A fitted model's guesses for possibly hypothetical materials (not calculations)

When Ba2Ca3Sb3 (#193) is calculated with ML-r²SCAN+rVV10, the formation energy is -1.2 eV/atom.
When ZnB4Se7 (#5) is calculated with ML-DFT-r2SCAN, the formation energy is -0.3 eV/atom.